Properties predicted by machine learning (not first-principles results)

According to ML-r2SCAN+rVV10 and r2SCAN, C₄H₇LiO₂ in P2₁/c, no. 14 has an electron polaron binding of 218 meV.
According to ML-r2SCAN, BaAgScS₃ in P2₁/m, no. 11 has an electron polaron binding of 58 meV.
At the ML-r2SCAN+rVV10 and r2SCAN level, MgInAlSe₄ in I-4, no. 82 shows an electron polaron binding of 20 meV.
At the ML-r2SCAN level, BaSnSi3O9 in P-6c2 shows an electron polaron binding of 161 meV.
According to ML-r2SCAN+rVV10 and r2SCAN, BaCa₃Mg₅P₆ in P-3m1, no. 164 has an electron polaron binding of 40 meV.
According to ML-r2SCAN, Ca₃AlO₄F in Cmcm, no. 63 has an electron polaron binding of 168 meV.
According to ML-r2SCAN, Mg₂VNi₃Bi₃ in Cc, no. 9 has an electron polaron binding of 12 meV.
According to ML-r2SCAN+rVV10 and r2SCAN, BaGa₂Te₄ in Cccm, no. 66 has an electron polaron binding of 10 meV.